Machine-learning estimates, not calculations

We ran ML-HSE06 on F on O's site next to Zn on Be's site in wurtzite BeO in P63mc and found that its binding energy (positive if they attract) (F_O(-1) + Zn_Be(0) → F_O–Zn_Be(-1)) is 2.39 eV.

We ran estimated HSE06 on a substitutional lithium impurity at the boron site next to a substitutional molybdenum impurity at the boron site in h-boron nitride in P6_3/mmc and found that its binding energy (positive if they attract) (Li_B(0) + Mo_B(+1) → Li_B–Mo_B(+1)) is 2.81 eV.

We ran ML-estimated HSE06 on a substitutional sulfur impurity at the oxygen site next to carbon at an interstitial site in alpha-quartz silicon(IV) oxide and found that its binding energy (positive if they attract) (between neutral defects) is 1.07 eV.

When Cl on Se's site next to interstitial Ni in zinc-blende ZnSe in F-43m is calculated with surrogate HSE06, the binding energy (positive if they attract) (Cl_Se(+1) + Ni_i(0) → Cl_Se–Ni_i(+1)) is 0.17 eV.

We ran surrogate HSE06 on a substitutional iodine impurity at the oxygen site next to the oxygen vacancy in rhombohedral perovskite lanthanum aluminium oxide and found that its binding energy (positive if they attract) (I_O(+1) + v_O(+2) → I_O–v_O(+3)) is 0.59 eV.

We ran ML-predicted HSE06 on a gallium interstitial next to a gallium interstitial in wurtzite gallium mononitride in P6_3mc and found that its binding energy (positive if they attract) (Fermi level at mid-gap) is -1.01 eV.

When a substitutional barium impurity at the cadmium site next to a substitutional phosphorus impurity at the tellurium site in cubic cadmium(II) telluride is calculated with ML-HSE06, the binding energy (positive if they attract) (Fermi level at the valence band's top) is 0.56 eV.

We ran surrogate HSE06 on a substitutional lithium impurity at the titanium site next to a substitutional tin impurity at the titanium site in rutile titanium(IV) oxide in P4_2/mnm and found that its binding energy (positive if they attract) (Li_Ti(-1) + Sn_Ti(0) → Li_Ti–Sn_Ti(-1)) is 0.03 eV.

When a substitutional silicon impurity at the hafnium site next to beryllium at an interstitial site in hafnium(IV) oxide in Pca2_1 is calculated with ML-HSE06, the binding energy (positive if they attract) (between neutral defects) is 1.7 eV.

When a substitutional antimony impurity at the silicon site next to cobalt at an interstitial site in zinc-blende Si0.5Ge0.5 (compositionally ordered alloy) is calculated with ML-HSE06, the binding energy (positive if they attract) (Sb_Si(+1) + Co_i(0) → Sb_Si–Co_i(+1)) is 0 eV.

We ran surrogate HSE06 on a substitutional gallium impurity at the hafnium site next to a substitutional lutetium impurity at the zirconium site in ordered Hf0.5Zr0.5O2 in Pc (compositionally ordered alloy) and found that its binding energy (positive if they attract) (Ga_Hf(-3) + Lu_Zr(-1) → Ga_Hf–Lu_Zr(-4)) is -0.3 eV.

When a substitutional lutetium impurity at the tin site next to a substitutional selenium impurity at the oxygen site in cassiterite (tin(IV) oxide) is calculated with ML-estimated HSE06, the binding energy (positive if they attract) (Fermi level at the conduction band's bottom) is 0.02 eV.

We ran ML-predicted HSE06 on a vacancy of Al next to interstitial Cu in α-Al2O3 in R-3c and found that its binding energy (positive if they attract) (between neutral defects) is 11.5 eV.

When a substitutional silicon impurity at the gallium site next to sodium at an interstitial site in monoclinic gallium sesquioxide is calculated with ML-HSE06, the binding energy (positive if they attract) (Si_Ga(+1) + Na_i(+1) → Si_Ga–Na_i(+2)) is -0.39 eV.

When Ca on Si's site next to a vacancy of Si in β-Si3N4 in P63/m is calculated with ML-predicted HSE06, the binding energy (positive if they attract) (Fermi level at the valence band's top) is 3.4 eV.

We ran ML-HSE06 on substitutional boron next to fluorine at an interstitial site in diamond-cubic germanium in Fd-3m and found that its binding energy (positive if they attract) (between neutral defects) is 0.96 eV.